Estimates, from a fitted model

# ML-estimated band gap E_g [electron-volts]; ML-estimated thermal conductivity λ [W/(cm K)]
ZnW0.44Mo0.56O4 = 3.47, 0.0206
Na3In2P3 = 1.41, 0.0250
Ni0.9Re0.1O = 2.92, 0.098
Ho2CuO4 = 1.68, 0.061
SeI4 = 1.20, 0.0062
Cd0.25Hg0.75Te = 0.13, 0.0107
CrN9I3 = 2.04, 0.0220
Zn0.99Mn0.01O = 3.31, 0.304
Co0.6Cu0.4NiC4O4 = 2.57, 0.054
Zn0.94Mn0.06Ga2Se4 = 2.42, 0.0338
Bi8H3S10ICl6 = 1.68, 0.0061
Zn5B3O9F = 3.69, 0.0345
HgBr0.01Cl0.99 = 3.45, 0.0056
Cd2Cl7Rb3 = 4.88, 0.0093
Fe0.86Mn0.14CuO2 = 1.26, 0.051
CsBa4Tb9Se18 = 1.97, 0.0103
CdLu2O4 = 4.03, 0.0432
Cu2CdGe0.32Sn0.68S4 = 1.53, 0.0236
NdGaH6 = 2.76, 0.0281
LaAsSSe2 = 1.38, 0.0083
Hf0.415Cs0.415GeTe4 = 0.64, 0.00501
Nb2GeTe4 = 0.23, 0.0142
CsCuSb = 1.00, 0.0161
Al8Cd12Si17O58 = 5.36, 0.0323
Se2C = 3.09, 0.0444
BaMnN3 (space group P63/mmc) = 0.92, 0.0324
MgPTe3 = 1.62, 0.0175
W0.95Ti0.05S2 = 1.95, 0.68
Ba3In0.6Al1.4As4O16 = 4.46, 0.0178
InH3N2 = 3.07, 0.088
Na2ZnGe0.8Sn0.2Te4 = 1.04, 0.0064
Fe2.82Al0.0595Ga0.0105O4 = 2.06, 0.087